Calculated results with some random noise added

bixbyite In2O3 (space group Ia-3), C on O's site next to Zr on In's site; approximate HSE06 (remark: C_O–Zr_In(+7) may not be converged; the host may rearrange around C_O–Zr_In(+5); C_O–Zr_In(+5) may not be converged); (+7/+5) transition level above the valence band: 0.93 eV
diamond cubic Si (space group Fd-3m), defect pair of substitutional sulfur and substitutional gold; approximate HSE06; (0/-1) acceptor level above the valence band: 0.69 eV
o-HfO2 (space group Pca2_1), defect pair of nitrogen at the oxygen position and nitrogen at the oxygen position; approximate HSE06; (+2/+1) double donor level above the valence band: 2.44 eV
4H-SiC, defect pair of magnesium at the silicon position and gallium at the silicon position; approximate HSE06 (remark: at or just beyond a band edge in HSE06); (+1/0) donor level above the valence band: 0.2 eV